Estimated by a model fitted to DFT

Task: estimate the estimated r2SCAN+rVV10 result for the L12 ScRh₃(111)/hexagonal ZrNi₃(0001) interface.
Answer: interfacial work of separation 4.79 J/m²